The following values are all machine-learning estimates of the named functional's results, rather than calculations or measurements. Some random noise has been added.

When the Bi_O–Sb_Ti pair in anatase titanium(IV) oxide (I4_1/amd) is treated with estimated HSE06, the E_bind (energy released on pairing) for neutral pair from neutral constituents is about 2.02 eV.
According to estimated HSE06, the attachment energy (one extra neutral interstitial joining a neutral cluster, positive if bound) for the complex formed when Ti at an interstitial site joins the Bi2V cluster in diamond cubic Si (Fd-3m) equals 1.5 eV.
The value we adopt for the estimated r2SCAN segregation energy (energy change on moving the dopant from inside the semiconductor to its most stable interface site) of one Zn atom in place of a host Ge atom placed at the a-Ti0.8Zr0.2O2-on-Ge(001) interface (remark: an idealized interface; a learned potential made the glass) is 0.3 eV.
Question: For the Ag(111)/Ti-ended 211 MAX-type Ti2SC(0001) stack with N at 2/3 monolayer coverage between the layers (remark: this method has passed no lab check, and failed one on pairs that react), what is the relaxed film-substrate work of separation in estimated r2SCAN+rVV10? Answer: about 1.3 J m⁻².
We consider fluorite-type CaF2(111) coated with Co(0001), with C impurities at 1.0e15 cm⁻² at the boundary (remark: not checked against measurements), for which the estimated r2SCAN relaxed adhesion energy (work per area to split the interface, minimized over which surface keeps the impurity) is 0.39 J m⁻².
The estimated r2SCAN data give the energy of segregation (dopant at the optimal interface site minus dopant in the semiconductor) for N on a host lattice site at the Tm/SiGe(001) interface (remark: an idealized interface) as -3.60 eV.
Within the estimated HSE06 approximation, the binding energy of the complex for neutral pair from neutral constituents (> 0 is attractive) for a N atom occupying an O lattice site adjacent to the Mn interstitial in A-La2O3 takes the value 3.7 eV.
According to estimated r2SCAN+rVV10, the film-substrate work of separation (including relaxation, with the impurity remaining on the surface where it is more stable) for Pd(001) on rutile-type SnO2(101) with 10.4 atoms of O per square nanometre between them (remark: this method failed a lab check: a work of adhesion's change between two substrates) equals about 1.58 J m⁻².
According to estimated HSE06, the binding energy (positive if they attract) (between neutral defects) for a F_Si-Br_Si pair in zinc-blende Si0.5Ge0.5 (ordered arrangement of the alloy atoms) equals 2.4 eV.
The interfacial dopant segregation energy obtained with estimated r2SCAN for an extra Al atom between lattice sites at the boundary between Ge(001) and a film of GdSi2 (ThSi2 type) (remark: an idealized interface) is -2.8 eV.
Evaluating the dopant segregation energy for Hf (hcp) on Si(001) with an extra H atom between lattice sites at the interface (remark: an idealized interface) with estimated r2SCAN gives -2.3 eV.
In the case of Cu on Si's site next to H on Ge's site in zinc-blende SiGe (F-43m, an ordered alloy), the pairing energy (positive if bound) for neutral pair from neutral constituents from estimated HSE06 is 1.09 eV.
For Nb(110) on Ti-ended Mn5Si3-type Ti5Si3(0001) with 4.9 atoms of Ti per square nanometre trapped beneath the film (remark: this method has passed no lab check, and failed one on pairs that react), the relaxed interfacial work of separation expected from estimated r2SCAN+rVV10 is 3.9 J m⁻².
Estimated HSE06 predicts the E_bind (isolated defects minus complex) for neutral pair from neutral constituents for As on O's site next to Sb on O's site in α-Al2O3 (R-3c) to be about 2.3 eV.
Note on a single C atom replacing Ge at the interface that Ge(110) forms with C49-TiSi2 (remark: an idealized interface): interface segregation energy (lowest-energy interface site minus semiconductor bulk site) with estimated r2SCAN is about -1.5 eV.
Within the estimated r2SCAN approximation, the segregation energy for one S atom in an interstitial position at the interface of TiAl2 (relaxed from COD 1528043) on Si(001) (remark: an idealized interface) takes the value -2.56 eV.
